Estimated by a model fitted to DFT

Q: What does estimated r2SCAN+rVV10 give for Fe$_{3}$Si(110) [Fm$\bar{3}$m] on a MoO$_{2}$(010) [P2$_{1}$/c] substrate?
A: The ideal work of separation is 2.27 J m-2.